# Learned estimates of DFT results for known or invented materials (not calculations)

With ML-r2SCAN, we obtain for ordered VMo0.5W0.5Co (space group Fmm2) a formation energy of -0.03 eV per atom.
Calculations on Zr2Ni6Ge (space group P-3m1) with ML-r2SCAN yield an average linear thermal expansion coefficient at 300 K of 11.4 ×10⁻⁶ K⁻¹.
Calculations on Sn6BTe2 (space group P4/nmm) with ML-PBEsol yield a predicted bandgap energy of 0.00 eV.
Calculations on a (10-12)-oriented surface of Sr3Te2S (space group P-3m1) (from the bulk band edges) with ML-HSE06 yield an IP of 4.71 eV.
With ML-r²SCAN+rVV10, we obtain for amorphous Ge56Sb13Te31 (remark: a learned potential made the glass) an E_form of 0.11 eV per atom.
With ML-r2SCAN, we obtain for Al and Sn on each other's sites in Al3Sn intermetallic (space group Pm-3n) (charge: 0) a formation energy of a pair of neighbouring anti-site defects of 0.21 eV.
With ML-r2SCAN, we obtain for the BP(110)/VH2 interface an interfacial energy of 1.51 J/m2.
Calculations on amorphous Sr62Hf38 oxide with ML-r²SCAN with HSE06's shift (remark: a learned potential made the glass; this method failed a lab check) yield a predicted Tauc gap energy ET of 4.93 eV.
With ML-r2SCAN, we obtain for Pb2NdAl3O8 (space group Pn-3m) an ε∞ of 3.67.
Calculations on a Bi4Se3(0001)/Bi2O2Se(101) Schottky contact with ML-r²SCAN+rVV10 with HSE06 band edges (remark: this method failed a lab check) yield an Ec − EF at the interface of 0.23 eV.
Calculations on Gd2Zr2Ni23Ge (gadolinium zirconium nickel germanide) (space group R3m) with ML-r2SCAN yield a predicted bandgap energy of 0.00 eV.
Calculations on the (31-2) surface of Li4Ni3SnO8 (space group C2/m) (from the bulk band edges) with ML-r²SCAN+U yield an IP of 5.07 eV.
With ML-r²SCAN+rVV10, we obtain for a film of V2C(010) on TaB(001), coincidence cell 3 (remark: this method failed a lab check) a work of separation of 5.39 J/m2.
With ML-DD-RSH-CAM, we obtain for the point defect N_Te in kesterite Ag2ZnSnTe4 (remark: further charges may be stable) a (1-/0) acceptor level above the valence band of 0.02 eV.
With ML-r2SCAN, we obtain for LaPd4Au2 intermetallic (space group I4/mmm) a rigidity modulus of 35.2 GPa.
With ML-r2SCAN, we obtain for Na5Co4 intermetallic (space group I4/m) a rigidity modulus of 12.4 GPa.
Calculations on a-SiO2/a-HfO2 (oxide layer: 75% Ti + 25% La) with ML-r2SCAN (remark: a learned potential made the glass; this method failed a lab check; the HfO2 is largely crystalline) yield a Vt shift of -0.219 V.
With ML-r²SCAN+rVV10, we obtain for a (001)-oriented surface of NaTi5Ga12Bi2 intermetallic (space group C2) a work function Φ of 3.23 eV.
With ML-r2SCAN, we obtain for HoTaGa7B3C2 (space group P-6) a compression modulus of 136 GPa.
Calculations on Ga12FeCoMo4 (space group Immm) with ML-r2SCAN yield a rigidity modulus of 88 GPa.
Calculations on the point defect H_i in Sb2Se3 (space group C2/m) (optimal growth conditions for forming the defect) with ML-r²SCAN+rVV10 with HSE06 band edges (remark: further charges may be stable) yield a midgap formation energy of 1.20 eV.
Calculations on Ag5Co2F12 (space group P-1) with ML-HSE06 yield a predicted bandgap energy of 1.26 eV.
With ML-HSE06 with spin–orbit coupling, we obtain for the InxAl1−xP (x = 0.375)/InxGa1−xP (x = 0.5) interface (substrate: InP(001)) (remark: this method failed a lab check) a VBM of In0.375Al0.625P relative to In0.5Ga0.5P of -0.27 eV.
Calculations on ScMoB4 (scandium molybdenum boride) (space group Pbam) with ML-r2SCAN yield a rigidity modulus of 202 GPa.